These calculated values have been blurred a little, so none is exact.

In this work, the work of separation W_sep without relaxation for crystalline Re3W on amorphous HfO2 with 4.5 O/nm² between them (remark: a learned potential made the glass) at the approximate r2SCAN level is about 2.75 J m-2.
The segregation energy E_seg from the In0.5Al0.5P interior for an interfacial Sn impurity occupying the Al, Ga or In site in the In0.5Al0.5P-on-In0.5Ga0.5P(001) heterostructure (1.55×10¹⁴ cm⁻²), according to approximate r2SCAN, is about 0.0 eV.
What does approximate r²SCAN+rVV10 give for the W_sep of Mo2B(101) [I4/mcm] covered by NbP(103) [I4_1md]? 4.06 J m-2.
The approximate r2SCAN value of the segregation energy E_seg from the Si0.5Ge0.5 interior for interstitial F at the Si0.5Ge0.5/Si(001) interface (1.69×10¹⁴ cm⁻²) (remark: the alloy is an ordered stand-in) is about 0.0 eV.
At the approximate HSE06+SOC level, the valence band offset of Hg0.125Zn0.875Se with respect to Ge for the Hg0.125Zn0.875Se/Ge interface (substrate: Ge(110)) is about -1.30 eV.
The value we adopt for the approximate HSE06 binding energy for neutral defects (positive means attraction) of a Ta–La defect pair (Ta(Zr)–La(Zr)) in m-ZrO2 is about 3.7 eV.
Modelling a N–Cl defect pair (N(Te)–Cl(Te)) in cubic ZnTe (remark: the host may rearrange around Cl_Te–N_Te(-2); the host may rearrange around Cl_Te(-1)) with approximate HSE06, one finds that the binding energy for Fermi energy at the conduction band edge (positive means attraction) is 0.10 eV.
Within the approximate PBE0 approximation, the charge-state transition level (0/-) referenced to the VBM for a Sn–Sn defect pair (Sn(Si)–Sn(Si)) in quartz (SiO2) (P3_221) takes the value about 6.02 eV.
As for Ga on Hf's site next to Y on Hf's site in HfZrO4 (Pc, an ordered alloy) (remark: the host may rearrange around Ga_Hf–Y_Hf(0)), the binding energy for neutral defects (positive means attraction) with approximate HSE06 comes out at about 0.37 eV.
The approximate PBE0 functional places the charge-state transition level (+/0) referenced to the VBM for a W–Sc defect pair (W(Hf)–Sc(Hf)) in baddeleyite-type HfO2 at about 3.09 eV.
For reference, the approximate PBE0 charge-state transition level (+/0) referenced to the VBM for a Si–C defect pair (Si(Al)–C(N)) in w-AlN is 1.29 eV.
The short answer is that the approximate HSE06 energy of the highest saddle point for an impurity jump for V(Y)-mediated Ca(Y) diffusion in rhombohedral YOF (q=-4) (remark: The guest and the vacancy have formal charges of one sign, so they may repel, and be kept together only by the definition) is 2.90 eV.
In approximate r2SCAN, the ΔG_seg at grain boundaries associated with Be in Cu at 400 K is -0.33 eV.
The approximate HSE06 functional places the metastable charge-state transition level (-/2-) referenced to the VBM for a vacancy–O defect pair (V(As)–O(As)) in zinc-blende GaAs (remark: O_As–v_As(-2) can rearrange into a lower defect; the host may rearrange around O_As–v_As(-2); O_As–v_As can rearrange into a lower defect) at about 1.29 eV.
The approximate r2SCAN number for the per-defect segregation energy of a Σ11(113) grain boundary in Mo with a vacancy at the tight site is -2.86 eV.
In the approximate r²SCAN (VASP, relaxed, cutoff ev: 450, datasets: semicore) description of the Ga dopant occupying Si site 4 in plane 2 of an amorphous Ti0.50Si0.50 contact to Si (2 Ti and 4 Si nearest neighbors, sample 9), the segregation energy relative to the bulk is -1.45 eV.
Using approximate HSE06, we find that the binding energy for Al(Si)^0 + Al(Si)^0 ⇌ (Al(Si)-Al(Si))^0 (positive means attraction) for Al on Si's site next to Al on Si's site in ZrSiO4 (I41/amd) is about 0.6 eV.
